Surrogate-model predictions

When orthorhombic FeAl₆(100) covered by bct In(101) is calculated with ML-r²SCAN+rVV10, the work of separation is 1.29 J/m2.

When trirutile ZnSb₂O₆(100) covered by orthorhombic SrSi₆N₈(100) is calculated with ML-r²SCAN+rVV10, the work of separation is 3.86 J/m2.

When Fm-3m Al(111) on R-3m RbLaS2(0001) is calculated with ML-r²SCAN+rVV10 (remark: this method failed a lab check: work of separation), the work of separation is 0.23 J/m2.

When rhombohedral TlBiTe₂(10-14) covered by cubic RhSi(100) is calculated with ML-r²SCAN+rVV10 (remark: this method failed a lab check: work of separation), the work of separation is 1.26 J/m2.